# Predictions of a model fitted to DFT for real and hypothetical materials

ML-r2SCAN+rVV10 gives Pt(111) on Y-ended YB2(0001) (aluminium diboride structure) (remark: this method failed a lab check) an interfacial work of separation of 4.97 J/m^2.
ML-DFT-r2SCAN gives a dilute Ir solute in fcc platinum a solution energy relative to the elemental solute of 0.07 eV.
ML-DFT-r2SCAN gives a dilute Ga solute in fcc palladium a solution energy relative to the elemental solute of -2.02 eV.
ML-r2SCAN+rVV10 gives C6H5Ag2FO5S [P21/c] a hole effective mass m$_p$* of 3.7 m0.